crystal & method & remark & predicted Tauc gap [eV] \\
\hline
glassy Ge$_{31}$Te$_{21}$S$_{48}$ & ML-r2SCAN with HSE06's shift & a learned potential made the glass; this method failed a lab check & 1.3 \\
glassy Al$_{0.85}$Si$_{0.15}$O$_{0.739}$N$_{0.557}$ & ML-r2SCAN with HSE06's shift & a learned potential made the glass; this method failed a lab check & 4.6 \\
amorphous Ge32S30Se38 & ML-r2SCAN with HSE06's shift & a learned potential made the glass; this method failed a lab check & 1.8 \\
amorphous silicon aluminum calcium oxynitride (Al/(Si+Al+Ca) = 0.26, Ca/(Si+Al+Ca) = 0.2, N/(N+O) = 0.23) & ML-r2SCAN with HSE06's shift & a learned potential made the glass; this method failed a lab check & 5.6 \\
glassy Mg$_{14}$Te$_{86}$ & ML-r2SCAN with HSE06's shift & a learned potential made the glass; this method failed a lab check & 0.7 \\
glassy (SiO$_{2}$)$_{0.65}$(GeO$_{2}$)$_{0.24}$(MgO)$_{0.11}$ & ML-r2SCAN with HSE06's shift & a learned potential made the glass; this method failed a lab check & 5.5 \\
amorphous As14Nb51Se35 & ML-r2SCAN with HSE06's shift & a learned potential made the glass; this method failed a lab check & 2.3 \\
amorphous Te64Si36 oxide & ML-r2SCAN with HSE06's shift & a learned potential made the glass; this method failed a lab check & 3.7 \\
glassy Ga$_{42}$Si$_{9}$Te$_{7}$S$_{42}$ & ML-r2SCAN with HSE06's shift & a learned potential made the glass; this method failed a lab check & 1.7 \\
glassy (Ta$_{2}$O$_{5}$)$_{0.802}$(HfO$_{2}$)$_{0.198}$ & ML-r2SCAN with HSE06's shift & a learned potential made the glass; this method failed a lab check & 4.7 \\
glassy (Ga$_{2}$O$_{3}$)$_{0.504}$(SrO)$_{0.425}$(La$_{2}$O$_{3}$)$_{0.071}$ & ML-r2SCAN with HSE06's shift & a learned potential made the glass; this method failed a lab check & 4.0 \\
glassy (TiO$_{2}$)$_{0.773}$(Al$_{2}$O$_{3}$)$_{0.227}$ & ML-r2SCAN with HSE06's shift & a learned potential made the glass; this method failed a lab check & 4.1 \\
amorphous W55P26Mg19 oxide & ML-r2SCAN with HSE06's shift & a learned potential made the glass; this method failed a lab check & 4.3 \\
glassy Ge$_{47}$Sb$_{22}$Se$_{31}$ & ML-r2SCAN with HSE06's shift & a learned potential made the glass; this method failed a lab check & 0.4 \\
a-Ti$_{72}$Sn$_{9}$As$_{19}$ & ML-r2SCAN with HSE06's shift & a learned potential made the glass; this method failed a lab check & 2.8 \\
glassy Ge$_{16}$Sb$_{29}$Se$_{55}$ & ML-r2SCAN with HSE06's shift & a learned potential made the glass; this method failed a lab check & 1.1 \\
amorphous Zr69Si16In11W4 oxide & ML-r2SCAN with HSE06's shift & a learned potential made the glass; this method failed a lab check & 4.7 \\
glassy (HfO$_{2}$)$_{0.88}$(BaO)$_{0.12}$ & ML-r2SCAN with HSE06's shift & a learned potential made the glass; this method failed a lab check & 5.5 \\
glassy Si$_{0.51}$B$_{0.35}$Mg$_{0.14}$O$_{0.549}$N$_{0.758}$ & ML-r2SCAN with HSE06's shift & a learned potential made the glass; this method failed a lab check & 4.9 \\
glassy (Ta$_{2}$O$_{5}$)$_{0.624}$(Y$_{2}$O$_{3}$)$_{0.211}$(HfO$_{2}$)$_{0.165}$ & ML-r2SCAN with HSE06's shift & a learned potential made the glass; this method failed a lab check & 4.8 \\
glassy Mg$_{25}$Si$_{42}$Sb$_{17}$Se$_{16}$ & ML-r2SCAN with HSE06's shift & a learned potential made the glass; this method failed a lab check & 1.4 \\
glassy (TiO$_{2}$)$_{0.342}$(ZrO$_{2}$)$_{0.299}$(HfO$_{2}$)$_{0.289}$(Al$_{2}$O$_{3}$)$_{0.07}$ & ML-r2SCAN with HSE06's shift & a learned potential made the glass; this method failed a lab check & 4.3 \\
amorphous W89Zr11 oxide & ML-r2SCAN with HSE06's shift & a learned potential made the glass; this method failed a lab check & 4.0 \\
glassy Hf$_{0.93}$Bi$_{0.07}$O$_{1.196}$N$_{0.513}$ & ML-r2SCAN with HSE06's shift & a learned potential made the glass; this method failed a lab check & 3.4 \\